Values estimated by a neural network for known or invented materials.

lithium peroxide (Li2O2) (space group No. 194), v(Li) migration, ion charge: 1, path: the easiest; ML-HSE06 on a learned potential's paths; migration barrier 0.4 eV
TlUBr6 (space group No. 9); ML-r²SCAN+rVV10; mean electron effective mass 12 electron masses